ML-r²SCAN+rVV10 predicts that Hf0.85Y0.15O0.94N0.65 glass (remark: a learned potential made the glass) has an energy of formation from the elements of -2.90 eV atom⁻¹.
ML-r²SCAN+U and HSE06 predicts that SrBiF5 in P21/c has a static dielectric constant of 13.0.